F2MnGa3 [R-3m, No. 166]; ML-r2SCAN meta-GGA; resistivity times mean free path: 22.8 ×10⁻¹⁶ Ω m²
TbAgIn2 [Cm, No. 8]; ML-r2SCAN meta-GGA; resistivity times mean free path: 22.0 ×10⁻¹⁶ Ω m²
Mg3S4In [R3m, No. 160]; ML-r2SCAN meta-GGA; resistivity times mean free path: 69 ×10⁻¹⁶ Ω m²
La4InAgB2Rh5 [P63mc, No. 186]; ML-r2SCAN meta-GGA; resistivity times mean free path: 28.2 ×10⁻¹⁶ Ω m²
V5Ag8Sb2Se10S4 [I4, No. 79]; ML-r2SCAN meta-GGA; resistivity times mean free path: 96 ×10⁻¹⁶ Ω m²
As3Zr2Rh2 [C2/m, No. 12]; ML-r2SCAN meta-GGA; resistivity times mean free path: 20.4 ×10⁻¹⁶ Ω m²
Zr2Au3Zn4 [Cmce, No. 64]; ML-r2SCAN meta-GGA; resistivity times mean free path: 21.9 ×10⁻¹⁶ Ω m²
Nb5Ir4Ni [P4/mmm, No. 123]; ML-r2SCAN meta-GGA; resistivity times mean free path: 7.0 ×10⁻¹⁶ Ω m²
Ni3Si2 [Cmcm, No. 63]; ML-r2SCAN meta-GGA; resistivity times mean free path: 14.2 ×10⁻¹⁶ Ω m²
ScIrIn5 [P4/mmm]; ML-r2SCAN meta-GGA; resistivity times mean free path: 17.6 ×10⁻¹⁶ Ω m²
V3Mn9Mg4 [R-3m, No. 166]; ML-r2SCAN meta-GGA; resistivity times mean free path: 26.2 ×10⁻¹⁶ Ω m²
Y3InN2 [P63/mmc]; ML-r2SCAN meta-GGA; resistivity times mean free path: 21.2 ×10⁻¹⁶ Ω m²